Estimates, from a fitted model

# ML-estimated Debye temperature θ_D [K]; ML-estimated linear thermal expansion coefficient [ppm/°C]; ML-estimated rigidity modulus [GPa]; ML-estimated compression modulus [GPa]
FeSb3SBr10, 130 25.3 7.2 15
HfAu, 250 9.1 69 160
YDy2, 190 9.7 24.1 41
Ba₂SrCa₅Cu₂S₁₀, 310 15.2 31.7 55
Sr₀.₉Eu₀.₁Ag₂GeS₄, 210 14.2 18.0 48
HfIrGe, 290 9.1 92 200
HfNbLaVZr, 180 7.2 28.2 78
ordered Te₀.₅S₀.₅Ag₂, 140 19.4 13.2 57